Learned estimates of DFT results for known or invented materials:

[ML-r2SCAN] Ca₄Ga₃Cu₄Sn₃ (P1̄): ε2 at 3 eV excluding the intraband (Drude) term = 12.3
[ML-r2SCAN] Cu₂LaAu₆ (C2/m): average interband contribution to Im(ε) in the 800–2500 nm range = 44.2
[ML-r2SCAN+rVV10 shifted to the HSE06 gap] Al5Sb3Te3 (Pmm2): static index of refraction (electronic only) = 2.91
[ML-r2SCAN with HSE06's shift] HfAlGeON glass (26.7 at.% Hf, 6.7 at.% Al, 1.8 at.% Ge, 61 at.% O and 3.9 at.% N) (remark: a learned potential made the glass; this method failed a lab check): refractive index n at λ = 633 nm = 2.064